Values estimated by a neural network (not calculations)

Calculations on a-Si0.71B0.19Ga0.1O1.855 with ML-r²SCAN+rVV10 (remark: a learned potential made the glass) yield an elastic modulus (E) of 55 GPa.
With ML-r²SCAN, we obtain for the (11-20) hexagonal AlGeRuAu surface in P-6m2, hexagonal a vacuum work function of 4.75 eV.
Calculations on rhombohedral Ni3S2(10-11) on a chalcopyrite AgGaTe2(101) substrate with ML-r²SCAN+rVV10 (remark: this method failed a lab check) yield a work of separation of 0.64 J/m^2.
With an ML model of the study of a defect (r²SCAN+rVV10, against HSE06's band edges), we obtain for a H_{i} center in tetragonal ordered Mg0.75Zn0.25Te in I-42m, tetragonal (remark: further charges may be stable) an E_f(defect) at E_F = (E_V + E_C)/2 for the most favorable chemical potentials of 1.88 eV.
With ML-r²SCAN+U, we obtain for trigonal NaNpTiO6 in P-31c, trigonal (remark: without LO-TO splitting) a highest phonon wavenumber at q = 0 (without LO–TO splitting) of 754 cm^-1.
With ML-r²SCAN, we obtain for monoclinic Sr2Ag3Sn in Cm, monoclinic a predicted band gap of 0.00 eV.
With ML-r²SCAN, we obtain for the (001) surface of SnSiSe4 in I-42m an ionisation energy of 5.89 eV.
With ML-r²SCAN, we obtain for hexagonal Sr4Ti6Ge9C3 in P63/mmc, hexagonal a predicted band gap of 0.00 eV.
With ML-r²SCAN+rVV10, we obtain for the (100) cubic PdSnBi surface in F-43m, cubic a vacuum work function of 4.34 eV.
Calculations on the (012) surface of C10H14O4Pd in P21/c with ML-r²SCAN yield a surface energy per unit area of 0.09 J/m^2.
Calculations on a-Si0.29Se0.04S0.67 with ML-r²SCAN+rVV10 (remark: a learned potential made the glass) yield an elastic modulus (E) of 11.3 GPa.
With ML-HSE06 + spin-orbit coupling, we obtain for the junction between In0.0625Al0.875Ga0.0625As and GaAs (substrate: GaAs(001)) (remark: this method failed a lab check) a CBO (GaAs − In0.0625Al0.875Ga0.0625As) of -0.14 eV.
Calculations on amorphous Si47B29P24 oxide with ML-r²SCAN+rVV10 (remark: a learned potential made the glass) yield a ρ of 2.21 g/cm³.
Calculations on monoclinic Ba4Sr2Al9Cu2Au in C2/m, monoclinic with ML-r²SCAN yield a formation enthalpy of -0.33 eV per atom.
Calculations on a-Ta0.66Ba0.34O1.99 with ML-r²SCAN+rVV10 (remark: a learned potential made the glass) yield an energy of formation of -3.19 eV per atom.
With ML-r²SCAN, we obtain for Y at infinite dilution in hexagonal iridium in P63/mmc, hexagonal a heat of solution with respect to the pure elemental solute of -0.66 eV.